Machine-learning estimates, not calculations

wurtzite GaN, pair made of gallium on the nitrogen site and germanium incorporated on the gallium sublattice by surrogate HSE06 -> complex binding energy (> 0 is attractive) for Ga<sub>N</sub><sup>2-</sup> + Ge<sub>Ga</sub><sup>+</sup> → (Ga<sub>N</sub>-Ge<sub>Ga</sub>)<sup>-</sup> 1.81 eV
molybdenite (MoS<sub>2</sub>) (No. 194), pair made of phosphorus incorporated on the sulfur sublattice and a copper interstitial defect by estimated HSE06 -> complex binding energy (> 0 is attractive) for neutral defects 2.01 eV
α-Al<sub>2</sub>O<sub>3</sub> (No. 167), pair made of lanthanum incorporated on the aluminum sublattice and rhenium incorporated on the aluminum sublattice by ML-predicted HSE06 -> complex binding energy (> 0 is attractive) for La<sub>Al</sub><sup>0</sup> + Re<sub>Al</sub><sup>4+</sup> → (La<sub>Al</sub>-Re<sub>Al</sub>)<sup>4+</sup> 0.36 eV
HfO<sub>4</sub>Si (No. 141), pair made of tin incorporated on the silicon sublattice and a carbon interstitial defect by ML-predicted HSE06 -> complex binding energy (> 0 is attractive) for neutral defects 0.6 eV
β-N<sub>4</sub>Si<sub>3</sub> (No. 176), pair made of calcium incorporated on the silicon sublattice and calcium incorporated on the silicon sublattice by estimated HSE06 -> complex binding energy (> 0 is attractive) for Ca<sub>Si</sub><sup>-</sup> + Ca<sub>Si</sub><sup>-</sup> → (Ca<sub>Si</sub>-Ca<sub>Si</sub>)<sup>2-</sup> 0.47 eV
4H-SiC (P63mc), B on C's site next to Y on C's site by ML-predicted HSE06 -> complex binding energy (> 0 is attractive) for Fermi level at the valence band maximum 1.17 eV
2H-Se<sub>2</sub>W (No. 194), pair made of zinc incorporated on the tungsten sublattice and a beryllium interstitial defect by ML-predicted HSE06 -> complex binding energy (> 0 is attractive) for Fermi level at the conduction band minimum 2.47 eV
diamond-cubic Ge (No. 227), pair made of a copper interstitial defect and a fluorine interstitial defect by ML-predicted HSE06 -> complex binding energy (> 0 is attractive) for Cu<sub>i</sub><sup>+</sup> + F<sub>i</sub><sup>-</sup> → (Cu<sub>i</sub>-F<sub>i</sub>)<sup>0</sup> 0.46 eV
quartz (O<sub>2</sub>Si) (No. 154), pair made of niobium incorporated on the silicon sublattice and rhenium incorporated on the silicon sublattice by ML-estimated HSE06 -> complex binding energy (> 0 is attractive) for Nb<sub>Si</sub><sup>-</sup> + Re<sub>Si</sub><sup>-</sup> → (Nb<sub>Si</sub>-Re<sub>Si</sub>)<sup>2-</sup> 0.54 eV
bixbyite In<sub>2</sub>O<sub>3</sub>, pair made of tin incorporated on the indium sublattice and a lithium interstitial defect by ML-HSE06 -> complex binding energy (> 0 is attractive) for Sn<sub>In</sub><sup>+</sup> + Li<sub>i</sub><sup>+</sup> → (Sn<sub>In</sub>-Li<sub>i</sub>)<sup>2+</sup> -0.35 eV
GaInO<sub>4</sub>Zn (No. 10), pair made of beryllium incorporated on the zinc sublattice and a zinc vacancy defect, atomically ordered alloy by surrogate HSE06 -> complex binding energy (> 0 is attractive) for Be<sub>Zn</sub><sup>0</sup> + Vac<sub>Zn</sub><sup>2-</sup> → (Be<sub>Zn</sub>-Vac<sub>Zn</sub>)<sup>2-</sup> 0.17 eV
monoclinic HfO2 (P21/c), Cd on Hf's site next to Y on Hf's site by ML-estimated HSE06 -> complex binding energy (> 0 is attractive) for Fermi level in the middle of the gap -0.32 eV
wurtzite OZn, pair made of tantalum incorporated on the zinc sublattice and an oxygen vacancy defect by ML-predicted HSE06 -> complex binding energy (> 0 is attractive) for neutral defects 0.17 eV
A-type La<sub>2</sub>O<sub>3</sub>, pair made of copper incorporated on the lanthanum sublattice and a lithium interstitial defect by estimated HSE06 -> complex binding energy (> 0 is attractive) for Cu<sub>La</sub><sup>0</sup> + Li<sub>i</sub><sup>+</sup> → (Cu<sub>La</sub>-Li<sub>i</sub>)<sup>+</sup> 0.79 eV
periclase (MgO), pair made of chlorine incorporated on the oxygen sublattice and a copper interstitial defect by ML-HSE06 -> complex binding energy (> 0 is attractive) for Cl<sub>O</sub><sup>+</sup> + Cu<sub>i</sub><sup>+</sup> → (Cl<sub>O</sub>-Cu<sub>i</sub>)<sup>2+</sup> -0.17 eV
monoclinic Ga<sub>2</sub>O<sub>3</sub>, pair made of bromine incorporated on the oxygen sublattice and a hydrogen interstitial defect by ML-estimated HSE06 -> complex binding energy (> 0 is attractive) for Br<sub>O</sub><sup>+</sup> + H<sub>i</sub><sup>+</sup> + 2 e⁻ → (Br<sub>O</sub>-H<sub>i</sub>)<sup>0</sup> -0.36 eV
sinoite (N<sub>2</sub>OSi<sub>2</sub>), pair made of phosphorus incorporated on the silicon sublattice and a chlorine interstitial defect by estimated HSE06 -> complex binding energy (> 0 is attractive) for Fermi level at the valence band maximum -0.7 eV
Si-I, pair made of substitutional silver and substitutional tin by estimated HSE06 -> complex binding energy (> 0 is attractive) for Fermi level at the conduction band minimum 0.29 eV
α-SnO (P4/nmm), C on O's site next to Ga on Sn's site by estimated HSE06 -> complex binding energy (> 0 is attractive) for Fermi level in the middle of the gap 1.46 eV
diamond (C), pair made of substitutional magnesium and a nickel interstitial defect by surrogate HSE06 -> complex binding energy (> 0 is attractive) for Mg<sub>C</sub><sup>0</sup> + Ni<sub>i</sub><sup>+</sup> → (Mg<sub>C</sub>-Ni<sub>i</sub>)<sup>+</sup> 3.64 eV
w-AlN, pair made of tin incorporated on the aluminum sublattice and yttrium incorporated on the aluminum sublattice by ML-predicted HSE06 -> complex binding energy (> 0 is attractive) for Fermi level at the valence band maximum -0.13 eV
zinc-blende AsGa, pair made of a gallium vacancy defect and a cobalt interstitial defect by ML-estimated HSE06 -> complex binding energy (> 0 is attractive) for Vac<sub>Ga</sub><sup>-</sup> + Co<sub>i</sub><sup>+</sup> → (Vac<sub>Ga</sub>-Co<sub>i</sub>)<sup>0</sup> 0.96 eV
zinc-blende InP (F-43m), B on In's site next to F on P's site by estimated HSE06 -> complex binding energy (> 0 is attractive) for neutral defects 0.7 eV
cubic O<sub>3</sub>Sc<sub>2</sub> (No. 206), pair made of lutetium incorporated on the scandium sublattice and titanium incorporated on the scandium sublattice by ML-estimated HSE06 -> complex binding energy (> 0 is attractive) for neutral defects 0.05 eV
zinc-blende GaP (F-43m), Ge on Ga's site next to Ge on Ga's site by ML-estimated HSE06 -> complex binding energy (> 0 is attractive) for Fermi level at the valence band maximum -0.33 eV
h-BN (P63/mmc), La on B's site next to interstitial H by ML-predicted HSE06 -> complex binding energy (> 0 is attractive) for La<sub>B</sub><sup>0</sup> + H<sub>i</sub><sup>-</sup> → (La<sub>B</sub>-H<sub>i</sub>)<sup>-</sup> 1.16 eV
zinc-blende SiGe (F-43m), S on Si's site next to Sn on Ge's site, an ordered alloy by estimated HSE06 -> complex binding energy (> 0 is attractive) for S<sub>Si</sub><sup>0</sup> + Sn<sub>Ge</sub><sup>0</sup> → (S<sub>Si</sub>-Sn<sub>Ge</sub>)<sup>0</sup> 0.32 eV
tetragonal GeO<sub>2</sub>, pair made of lithium incorporated on the germanium sublattice and magnesium incorporated on the germanium sublattice by estimated HSE06 -> complex binding energy (> 0 is attractive) for Li<sub>Ge</sub><sup>3-</sup> + Mg<sub>Ge</sub><sup>2-</sup> → (Li<sub>Ge</sub>-Mg<sub>Ge</sub>)<sup>5-</sup> -2.28 eV
rutile TiO2 (P42/mnm), C on O's site next to interstitial Mn by ML-estimated HSE06 -> complex binding energy (> 0 is attractive) for C<sub>O</sub><sup>5+</sup> + Mn<sub>i</sub><sup>2+</sup> → (C<sub>O</sub>-Mn<sub>i</sub>)<sup>7+</sup> 0.1 eV
zinc-blende GaSb (F-43m), Mg on Ga's site next to interstitial N by ML-predicted HSE06 -> complex binding energy (> 0 is attractive) for Fermi level in the middle of the gap 0.21 eV
tetragonal rutile O<sub>2</sub>Sn, pair made of tungsten incorporated on the tin sublattice and tungsten incorporated on the tin sublattice by ML-HSE06 -> complex binding energy (> 0 is attractive) for W<sub>Sn</sub><sup>+</sup> + W<sub>Sn</sub><sup>+</sup> → (W<sub>Sn</sub>-W<sub>Sn</sub>)<sup>2+</sup> 0.29 eV
tetragonal O<sub>3</sub>SrTi (No. 140), pair made of indium incorporated on the titanium sublattice and a strontium vacancy defect by ML-predicted HSE06 -> complex binding energy (> 0 is attractive) for Fermi level in the middle of the gap -0.26 eV